# Properties predicted by machine learning (not calculations)

PdGe/AlN(10-10) interface by ML-r2SCAN with HSE06 band edges (remark: this method failed a lab check) -> n-type Schottky barrier height 2.9 eV
ZrMo2/c-BN(110) interface by ML-r2SCAN with HSE06 band edges (remark: this method failed a lab check) -> n-type Schottky barrier height 3.1 eV
HfW2/3C-SiC(001) interface by ML-r2SCAN with HSE06 band edges (remark: this method failed a lab check) -> n-type Schottky barrier height 0.4 eV
La2Ni3 on c-BN(110) by ML-r2SCAN with HSE06 band edges (remark: this method failed a lab check) -> n-type Schottky barrier height 2.3 eV
Ti3Pt/InGaAs2(001) interface by ML-r2SCAN with HSE06 band edges (remark: this method failed a lab check) -> n-type Schottky barrier height -0.1 eV
Rh3Se8/GaP(001) interface by ML-r2SCAN with HSE06 band edges (remark: this method failed a lab check) -> n-type Schottky barrier height 1.3 eV
Sr5Ge3/InAlAs2(110) interface by ML-r2SCAN with HSE06 band edges (remark: this method failed a lab check) -> n-type Schottky barrier height 0.5 eV
Er5Si3/Si(111) interface, with Au segregated at the interface by ML-r2SCAN with HSE06 band edges (remark: this method failed a lab check; 4f levels left out) -> n-type Schottky barrier height 0.3 eV
Na/O-terminated diamond(001) interface by ML-r2SCAN with HSE06 band edges (remark: this method failed a lab check) -> n-type Schottky barrier height 4.1 eV
HfMo2/SiGe(001) interface by ML-r2SCAN with HSE06 band edges (remark: this method failed a lab check) -> n-type Schottky barrier height 0.5 eV
VN/AlGaAs2(001) interface by ML-r2SCAN with HSE06 band edges (remark: this method failed a lab check) -> n-type Schottky barrier height 1.2 eV
Zr2Si on GaSb(001) by ML-r2SCAN with HSE06 band edges (remark: this method failed a lab check) -> n-type Schottky barrier height 0.4 eV